Estimates for ideal, clean interfaces

crystal; theory; remark; work of separation W_sep [J m-2]
hexagonal V2AlC(0001)/ferroelectric orthorhombic HfO2(210) junction; ML-predicted r2SCAN+rVV10; this method failed a lab check: work of separation; 2
orthorhombic RuB2(110)/cubic TmMg(100) junction; ML-predicted r2SCAN+rVV10; -; 3.64
Na(110)–PbF2(111) interface; ML-predicted r2SCAN+rVV10; this method failed a lab check: a work of adhesion's change between two substrates; 0.92
orthorhombic BaAg2(011)/tetragonal NiSi3P4(101) junction; ML-predicted r2SCAN+rVV10; this method failed a lab check: work of separation; 1.56
cubic Ir(110)/bcc Li(110) junction; ML-predicted r2SCAN+rVV10; -; 3.66
cubic LaSe(100)/cubic ScPtSb(100) junction; ML-predicted r2SCAN+rVV10; this method failed a lab check: work of separation; 1.76
cubic Rb2Se(111)/rhombohedral Bi2Se3(0001) junction; ML-predicted r2SCAN+rVV10; -; 0.21
P63/mmc Cr2AlC(0001) on Fm-3m YH2(110); ML-predicted r2SCAN+rVV10; -; 2.03
tetragonal CrO2(101)/orthorhombic KCuO2(010) junction; ML-predicted r2SCAN+rVV10; this method failed a lab check: work of separation; 0.67
cubic Pd13Te3(111)/cubic PbSe(111) junction; ML-predicted r2SCAN+rVV10; this method failed a lab check: work of separation; 1.67
Pnma BeAl2O4(101) on R-3c LaAlO3(01-12); ML-predicted r2SCAN+rVV10; -; 2.15
C2/m NbAs2(20-1) on Cmcm YGe(001); ML-predicted r2SCAN+rVV10; -; 2.05
Pmc21 AlGaN2(110) [wurtzite (10-10)] on C2/m MgV2O6(001); ML-predicted r2SCAN+rVV10; -; 1.44
trigonal PtSe2(0001)/hcp Er(0001) junction; ML-predicted r2SCAN+rVV10; -; 2.84
Pt(111)–tungsten carbide-type TaN(10−10) interface; ML-predicted r2SCAN+rVV10; this method has passed no lab check, and failed one on pairs that react; 2.3
NaTl-type LiGa(100)/tetragonal CdZnTe2(112) [zincblende (110)] junction; ML-predicted r2SCAN+rVV10; this method failed a lab check: work of separation; 0.85